Estimates for ideal, clean interfaces

Compound & Functional & Remark & Work of separation [J/m²] \\
\hline
rubidium azide (001) deposited on HgCdTe$_2$(001) [zincblende (100)] & ML-predicted r2SCAN+rVV10 & - & 0.32 \\
neodymium hexaboride (111) deposited on lithium iodide (100) & ML-predicted r2SCAN+rVV10 & this method failed a lab check: work of separation & 0.37 \\
silicon(100) deposited on strontium selenide (100) & ML-predicted r2SCAN+rVV10 & - & 0.58 \\
AlTi$_4$N$_3$(0001) deposited on nickel monosilicide (001) & ML-predicted r2SCAN+rVV10 & - & 4.46 \\
arsenic(0001) deposited on silicon(111) & ML-predicted r2SCAN+rVV10 & this method failed a lab check: work of separation & 1.38 \\
vanadium phosphide (10-10) deposited on dititanium carbide (100) & ML-predicted r2SCAN+rVV10 & - & 2.63 \\
titanium diboride (10-12) deposited on lithium(100) & ML-predicted r2SCAN+rVV10 & - & 2.61 \\
calcium zirconate (001) deposited on Bi$_{12}$GeO$_{20}$(110) & ML-predicted r2SCAN+rVV10 & - & 1 \\